Learned estimates of DFT results for possibly hypothetical materials (not simulated directly):

1. Co3Ni (R-3m): ML-DFT-r2SCAN largest atom-resolved magnetic moment 2.0 μB
2. TmFe8Si4 (I4/mmm): ML-DFT-r2SCAN (remark: 4f moments left out) largest atom-resolved magnetic moment 2.5 μB
3. MnSn(BO3)2 (R-3): ML-DFT-HSE06 largest atom-resolved magnetic moment 4 μB
4. Mg3MnCr4O16 (I4_1/acd): ML-DFT-r2SCAN largest atom-resolved magnetic moment 4 μB
5. CsRbMoSe4 (P2_1/m): ML-r²SCAN+rVV10 largest atom-resolved magnetic moment 0.4 μB
6. Mn2Rh3Al (Cmmm): ML-DFT-r2SCAN largest atom-resolved magnetic moment 3.9 μB
7. Cu18Sc17VO36 (P-3m1): ML-r²SCANh largest atom-resolved magnetic moment 1.9 μB
8. Mn3Ta6O11 (P-3m1): ML-r²SCAN+U+rVV10 largest atom-resolved magnetic moment 4 μB
9. CrPb24Ge7Te32 (R3m): ML-r²SCAN+rVV10 largest atom-resolved magnetic moment 3.6 μB
10. Mg6Mn2As2O5 (I-4m2): ML-r²SCAN+rVV10 largest atom-resolved magnetic moment 4 μB
11. Mg3Mn2Sn5N10 (P-1): ML-DFT-r2SCAN largest atom-resolved magnetic moment 4 μB
12. Y2AgNiO5 (Immm): ML-r²SCAN+U largest atom-resolved magnetic moment 1.5 μB